Approximate values from a learned model for known or invented materials

crystal & functional & remark & ideal work of separation [J m-2] \\
\hline
cubic magnesium selenide (100) on an A15 Nb$_3$Au(110) substrate & ML-r²SCAN+rVV10 & this method failed a lab check & 1.9 \\